A fitted model's guesses (not simulated directly):

ML-r2SCAN with HSE06 band edges run on LaP5 [No. 11], H_{i} (remark: further charges may be stable) finished: donor level (0/+1) above Ev = 0.54 eV
ML-r2SCAN+rVV10 with HSE06 band edges run on Sb(0001) on top of Sr-ended SrSnO3(010) (orthorhombic perovskite type) finished: Schottky barrier to the conduction band = 1.47 eV
ML-r2SCAN run on Ni3Al gate on a-HfSiO4 (remark: a learned potential made the glass; this method failed a lab check) finished: effective gate work function φm,eff = 4.41 eV
an ML model of a learned potential run on non-crystalline Sb35Se65 finished: density = 5.19 g cm⁻³